Estimated by a model fitted to DFT

crystal & functional & remark & work of separation W_sep [J/m^2] \\
\hline
P43212 Y2Ge2O7(001) on Pnnm RuSb2(101) & surrogate r2SCAN+rVV10 & - & 0.9 \\
orthorhombic tungsten ditelluride (001)/rhombohedral trinickel diselenide (10-11) & surrogate r2SCAN+rVV10 & - & 0.4 \\
orthorhombic trinickel boride (011)/cubic K2Pt(110) & surrogate r2SCAN+rVV10 & this method failed a lab check: work of separation & 2 \\
rutile-type ruthenium dioxide (101)/γ-Ca2GeO4(100) & surrogate r2SCAN+rVV10 & this method failed a lab check: work of separation & 0.7 \\